# Approximate values from a learned model

Compound & Symmetry & Case & Functional & Result \\
\hline
Ca4Se3 & Pm-3m & (310) surface & ML-r2SCAN & electron work function 2.59 eV \\
Dy2 Pd1 Tb1 & Pnma & (021) slab & ML-r2SCAN & surface formation energy 1.14 J/m² \\